Machine-learning estimates, not calculations

Compound & Symmetry & System & Method & Result \\
\hline
θ-Al2O3 & - & Ba on the Al site adjacent to Ta on the Al site (Ba_Al–Ta_Al) & estimated hybrid DFT (HSE06) & binding energy (positive if they attract) (Ba_Al(-1) + Ta_Al(+2) → Ba_Al–Ta_Al(+1)) 1.27 eV \\
4H-SiC & - & Be on the Si site adjacent to Mg on the C site (Be_Si–Mg_C) & ML-estimated hybrid DFT (HSE06) & binding energy (positive if they attract) (between neutral defects) 3.96 eV \\
HfZrO4 & Pc & La on the Hf site adjacent to W on the Zr site (La_Hf–W_Zr), modeled as an ordered alloy & ML-estimated hybrid DFT (HSE06) & binding energy (positive if they attract) (La_Hf(-1) + W_Zr(-2) → La_Hf–W_Zr(-3)) 0.08 eV \\
monoclinic HfO2 & P21/c & O on Hf's site next to interstitial Li & ML-predicted hybrid DFT (HSE06) & binding energy (positive if they attract) (O_Hf(-3) + Li_i(+1) → O_Hf–Li_i(-2)) 2.31 eV \\
α-quartz SiO2 & - & Re on the Si site adjacent to Li in an interstitial position (Re_Si–Li_i) & ML-hybrid DFT (HSE06) & binding energy (positive if they attract) (between neutral defects) 3.06 eV \\
beta-Ga2O3 & - & Mn on the Ga site adjacent to P on the O site (Mn_Ga–P_O) & estimated hybrid DFT (HSE06) & binding energy (positive if they attract) (Mn_Ga(0) + P_O(0) → Mn_Ga–P_O(0)) 0.65 eV \\
m-ZrO2 & - & Li on the Zr site adjacent to Ni on the Zr site (Li_Zr–Ni_Zr) & ML-hybrid DFT (HSE06) & binding energy (positive if they attract) (Fermi level at the host's own trapped hole's level) 0.53 eV \\
wurtzite GaN & P6_3mc & Mn on the Ga site adjacent to Y on the Ga site (Mn_Ga–Y_Ga) & ML-hybrid DFT (HSE06) & binding energy (positive if they attract) (Mn_Ga(0) + Y_Ga(0) → Mn_Ga–Y_Ga(0)) 0.24 eV \\
zinc-blende SiGe & - & Al on the Si site adjacent to Na in an interstitial position (Al_Si–Na_i), modeled as an ordered alloy & ML-hybrid DFT (HSE06) & binding energy (positive if they attract) (between neutral defects) 1.51 eV \\
InGaZnO4 & P2/m & Si on the Ga site adjacent to Na in an interstitial position (Si_Ga–Na_i), modeled as an ordered alloy & ML-estimated hybrid DFT (HSE06) & binding energy (positive if they attract) (Si_Ga(+1) + Na_i(+1) → Si_Ga–Na_i(+2)) -0.26 eV \\
diamond-cubic Ge & Fd-3m & substitutional As adjacent to substitutional Y (As_Ge–Y_Ge) & ML-hybrid DFT (HSE06) & binding energy (positive if they attract) (Fermi level at the conduction band's bottom) 0.8 eV \\
diamond cubic Si & Fd-3m & interstitial C next to interstitial vanadium (V, which isn't a vacancy) & ML-estimated hybrid DFT (HSE06) & binding energy (positive if they attract) (C_i(-1) + vanadium_i(0) → C_i–vanadium_i(-1)) 2.24 eV \\
rutile SnO2 & P42/mnm & C on Sn's site next to Sr on Sn's site & surrogate hybrid DFT (HSE06) & binding energy (positive if they attract) (between neutral defects) 1.9 eV \\
cubic GaAs & - & Na on the Ga site adjacent to Na on the Ga site (Na_Ga–Na_Ga) & ML-estimated hybrid DFT (HSE06) & binding energy (positive if they attract) (Na_Ga(-2) + Na_Ga(-1) → Na_Ga–Na_Ga(-3)) -0.22 eV \\
bixbyite In2O3 & - & N on the O site adjacent to P on the O site (N_O–P_O) & estimated hybrid DFT (HSE06) & binding energy (positive if they attract) (N_O(+1) + P_O(+3) → N_O–P_O(+4)) 3.02 eV \\